ML estimates (not first-principles results):

We ran ML-r²SCAN+rVV10 on amorphous Sb49Te19Se32 (remark: a learned potential made the glass) and found that its mass per unit volume is 5.6 g/cm³.